Estimated by a model fitted to DFT

Q: What does ML-predicted r²SCAN+rVV10 give for Zr<sub>2</sub>Ni(110) on top of RuAl<sub>2</sub>(001) (remark: this method failed a lab check: work of separation)?
A: The work of separation per unit area is 3.45 J m⁻².

Q: What does ML-predicted r²SCAN+rVV10 give for Cu<sub>3</sub>Al(001) on top of thallium bromide (110) (remark: this method failed a lab check: work of separation)?
A: The work of separation per unit area is 0.72 J m⁻².

Task: estimate the ML-predicted r²SCAN+rVV10 result for palladium diarsenide (111) on top of Ca<sub>2</sub>PI(0001) (remark: this method failed a lab check: work of separation).
Answer: work of separation per unit area 0.57 J m⁻²

Task: estimate the ML-predicted r²SCAN+rVV10 result for tantalum diboride (10-11) on top of hafnium monosilicide (110).
Answer: work of separation per unit area 2.75 J m⁻²